Estimates for ideal, clean interfaces

When Fm-3m Ni(111) on P63mc CdS(0001)A is calculated with estimated r2SCAN+rVV10 (remark: this method failed a lab check: work of separation), the work of separation per unit area is 1.95 J/m².

We ran estimated r2SCAN+rVV10 on cubic SrHg(100) covered by α-MoB(001) and found that its work of separation per unit area is 2.25 J/m².

We ran estimated r2SCAN+rVV10 on orthorhombic ScSi(010) covered by orthorhombic BaPd(010) and found that its work of separation per unit area is 0.97 J/m².

When orthorhombic CaAg(001) covered by cubic RhSi(110) is calculated with estimated r2SCAN+rVV10, the work of separation per unit area is 2.14 J/m².

We ran estimated r2SCAN+rVV10 on spinel ZnAl2S4(100) covered by rutile IrO2(110) (remark: this method failed a lab check: work of separation) and found that its work of separation per unit area is 1.76 J/m².

We ran estimated r2SCAN+rVV10 on orthorhombic LaAsTe(001) covered by tetragonal Ti2N(210) (remark: this method failed a lab check: work of separation) and found that its work of separation per unit area is 1.77 J/m².

When I41/amd Sn(110) on Cmcm Pd3Te2(110) is calculated with estimated r2SCAN+rVV10, the work of separation per unit area is 1.82 J/m².

We ran estimated r2SCAN+rVV10 on W5Si3-type Mo5Si3(101) with a Cu(001) overlayer (remark: this method has passed no lab check, and failed one on pairs that react) and found that its interface separation energy is 3.57 J/m².

When Pm-3m Ni3Si(100) on P63/mmc Pt2B(0001) is calculated with estimated r2SCAN+rVV10, the work of separation per unit area is 4.57 J/m².

When cubic Cs2GeF6(110) covered by tetragonal Nb5Te4(100) is calculated with estimated r2SCAN+rVV10 (remark: this method failed a lab check: work of separation), the work of separation per unit area is 0.19 J/m².

We ran estimated r2SCAN+rVV10 on Pm-3m MgPd(111) on Pnma Co2Si(100) and found that its work of separation per unit area is 3.52 J/m².

When B2 ErMg(100) covered by cubic TaN(100) is calculated with estimated r2SCAN+rVV10, the work of separation per unit area is 2.52 J/m².

We ran estimated r2SCAN+rVV10 on A15 Nb3Au(110) covered by C15 YPt2(110) and found that its work of separation per unit area is 4.61 J/m².

We ran estimated r2SCAN+rVV10 on Fd-3m Ge(100) on Fdd2 Ba3P4(110) and found that its work of separation per unit area is 1.25 J/m².

We ran estimated r2SCAN+rVV10 on tetragonal Si3Ge(210) [diamond structure (310)] covered by tetragonal KInTe2(110) and found that its work of separation per unit area is 1.2 J/m².

We ran estimated r2SCAN+rVV10 on Fm-3m PaN(100) on Im-3m Li(111) and found that its work of separation per unit area is 1.37 J/m².